Values estimated by a neural network for known or invented materials.

Calculations on Rh6Ir2Pt (space group C2/m) with ML-DFT (r2SCAN) yield an E$_{form}$ of 0.00 eV atom⁻¹.